# ML estimates for materials that may not exist

CuGa3As2Se2 (001) (P-4m2, no. 115) was studied in ML-r2SCAN meta-GGA, where its ionization potential equals 5.35 eV.
Within ML-HSE06+SOC, the interface of Al0.9375Ga0.0625N with In0.1875Al0.6875Ga0.125N (substrate: GaN(0001)) (remark: this method failed a lab check) is found to have a hole barrier from the first layer into the second of -0.24 eV.
Within ML-r2SCAN meta-GGA, the a-SiO2/a-HfO2 interface with Ba–Ac oxide interlayer (cation ratio 75:25) (remark: a learned potential made the glass; this method failed a lab check; the HfO2 is largely crystalline) is found to have a threshold shift of -1.189 V.
Within ML-r2SCANh, Ta2O5 (ditantalum pentoxide) (C2, no. 5) is found to have an electronic permittivity of 4.91.
Within ML-HSE06 hybrid DFT, K2Zn3Se4 (P2/c) is found to have an estimated band gap of 2.82 eV.
a film of PdCu on 4H-SiC(0001) was studied in ML-r2SCAN with HSE06 band edges (remark: this method failed a lab check), where its electron barrier equals 1.57 eV.
Ag(111) on Ti-ended TiB2(0001) (aluminium diboride structure) was studied in ML-r2SCAN+rVV10 (remark: this method failed a lab check), where its work of separation equals 3.38 J/m².
Within ML-r2SCANh, Pm2Ti2Te2O13 (P-1, no. 2) is found to have a formation energy of -2.58 eV per atom.
Within ML-r2SCAN meta-GGA, Y6AsP2Se3 (100) (C2/m, no. 12) is found to have a work function of 2.74 eV.
Substitutional vanadium on the gallium site in InGaO3 (R-3, no. 148) was studied in ML-r2SCAN with HSE06 band edges (remark: further charges may be stable), where its transition level above valence band (+1/0) equals 2.78 eV.
Within ML-r2SCAN+rVV10 with HSE06 band edges, the hexagonal Mg(0001)/hexagonal GaN(10-10) interface (remark: this method failed a lab check) is found to have an electron barrier of 1.21 eV.
Within ML-r2SCAN+rVV10 with HSE06 band edges, tetragonal SnO2(110) covered by orthorhombic GeF2(100), fit 4 is found to have a valence offset (film less substrate) of 1.60 eV.
Within ML-r2SCAN+rVV10, GaAlS3 (Pbam, no. 55) is found to have a formation energy of -1.04 eV per atom.
Within ML-r2SCAN meta-GGA, NiCo2S4 (P4122) is found to have an estimated band gap of 0.00 eV.
orthorhombic FeAl3Si2(110)/zircon-type ZrSiO4(100) was studied in ML-r2SCAN+rVV10 (remark: this method failed a lab check), where its work of separation equals 1.22 J/m².
Within ML-r2SCAN+rVV10, Ba2LaZr3AsO8 (001) (P4/nmm, no. 129) is found to have a surface energy of 1.00 J/m².
Within ML-r2SCAN meta-GGA, amorphous Fe82B15Ta3 (remark: a learned potential made the glass; the modulus is about 15% above a fully relaxed glass's) is found to have a Young's modulus of 164 GPa.
BaLa5In3 (10-10) (P63/mcm, no. 193) was studied in ML-r2SCAN meta-GGA, where its work function equals 3.05 eV.
Within ML-DFT (PBEsol), Al2GaN (Cmcm, no. 63) is found to have a bulk modulus of 109 GPa.
TbPtCdIn4 (100) (P4/mmm, no. 123) was studied in ML-DFT (PBEsol), where its work function equals 4.20 eV.
a-Co48B19Fe22Si11 was studied in ML-r2SCAN meta-GGA (remark: a learned potential made the glass), where its density equals 7.56 g/cm³.
La2CuIrAl4 (Amm2, no. 38) was studied in ML-r2SCAN meta-GGA, where its plasma frequency equals 3.20 eV.
Copper interstitial migration in stannite-type copper magnesium tin sulfide (ion charge: 1, path: the easiest) was studied in ML-HSE06 on a learned potential's paths, where its migration barrier equals 0.22 eV.
Within ML-r2SCAN meta-GGA, Sc2ZnS4 (Pnma, no. 62) is found to have a static dielectric constant of 15.8.